Within ML-r²SCAN+rVV10, I-4 Ni3P(100) on Fm-3m NaCl(100) is found to have an interface dipole of 1.38 eV.
Within ML-r²SCAN, Ca2SiGe3Te2O16 (C2/m) is found to have an electron density of states mass of 0.50 m_e.